# Approximate values from a learned model for materials that may not exist (not calculations)

Calculations on orthorhombic ZrSi(010) on an α-SnWO4(010) substrate with ML-r2SCAN+rVV10 yield a d_min (film–substrate) of 2.31 Å.